MgZnSe₂ (P4̄m2, tetragonal) was studied in ML-r2SCAN+rVV10, where its vibrational free energy (298 K) equals -23 meV/atom.

Within ML-DFT (r2SCAN), Pd₂Nb₂O₇ (Fd3̄m, cubic) is found to have a vibrational free energy (298 K) of 33 meV/atom.

Within ML-DFT (r2SCAN), SrLaPd2 (Amm2) is found to have a vibrational free energy (298 K) of -70 meV/atom.

CaTe₄P₂Ir₂Rh₂ (P4/mmm, tetragonal) was studied in ML-DFT (r2SCAN), where its vibrational free energy (298 K) equals -26 meV/atom.

SrRuTeO₆ (P312, trigonal) was studied in ML-DFT (r2SCAN), where its vibrational free energy (298 K) equals 39 meV/atom.

Within ML-DFT (r2SCAN), Zn₈TeSe₇ (P4̄m2, tetragonal) is found to have a vibrational free energy (298 K) of -33 meV/atom.

Sr₂ZnAs₂ (Ibam, orthorhombic) was studied in ML-r2SCAN+rVV10, where its vibrational free energy (298 K) equals -42 meV/atom.

Within ML-DFT (r2SCAN), Rb₂LiAl₃F₁₂ (R3̄m, rhombohedral) is found to have a vibrational free energy (298 K) of 27 meV/atom.

Sr₂Ca₄Sc₃S₃O₆F₃ (P1, triclinic) was studied in ML-DFT (r2SCAN), where its vibrational free energy (298 K) equals 16 meV/atom.

Sr₄Mn₃O₁₀ (Cmce, orthorhombic) was studied in ML-r2SCAN+U, where its vibrational free energy (298 K) equals 32 meV/atom.

Within ML-DFT (r2SCAN), BaHf(PO₄)₂ (P1̄, triclinic) is found to have a vibrational free energy (298 K) of 59 meV/atom.

TiInMoF₆ (P3̄1c, trigonal) was studied in ML-r2SCAN+U, where its vibrational free energy (298 K) equals -5 meV/atom.

Be₂SiSn₂As₃P₂ (C2, monoclinic) was studied in ML-r2SCAN+rVV10, where its vibrational free energy (298 K) equals 10 meV/atom.

Within ML-DFT (r2SCAN), GdNbGaGeB₂ (Pmm2, orthorhombic) is found to have a vibrational free energy (298 K) of 18 meV/atom.

PdCl₂ (C2/c, monoclinic) was studied in ML-r2SCAN+rVV10, where its vibrational free energy (298 K) equals -18 meV/atom.

Within ML-DFT (r2SCAN), UMg2Al2 (I4/mmm) is found to have a vibrational free energy (298 K) of -11 meV/atom.